ML-r²SCAN+rVV10 with HSE06 band edges predicts that indium(101) deposited on scandium oxide (110) has an electron injection barrier of 1.93 eV.